A Sr interstitial (Sr_i) in Sr4Nb2O9 [P63/m, no. 176] (at the chemical potential limit most favorable to the defect) was studied in ML-r2SCAN with HSE06 band edges (remark: further charges may be stable), where its E_form (EF at midgap) equals -0.4 eV.